Estimates, from a fitted model

For each compound: ML-estimated bandgap [electronvolts]; ML-estimated thermal conductivity [W/(cm K)]; ML-estimated bulk modulus [GPa]; ML-estimated melting temperature T_m [K]; ML-estimated high-frequency dielectric constant
Cu2GeSe0.3S2.7 [Cc]: 1.53, 0.0130, 79, 1048, 9.3
BeGeAs2: 1.44, 0.371, 78, 1392, 10.6
Ga0.99Al0.01N [P63mc]: 3.42, 0.85, 203, 2320, 5.1
Rb2Hg3Ge2Se8: 2.02, 0.00395, 20.0, 846, 6.1
In0.995Eu0.005PO4: 5.13, 0.077, 96, 1629, 2.98
Sn0.9In0.1O2: 3.88, 0.323, 204, 1974, 3.96
V2SeI2O11: 2.39, 0.0141, 42.6, 770, 4.86
Cu0.5GePb1.75S3.92Se0.08: 1.55, 0.0057, 38.7, 1041, 8.4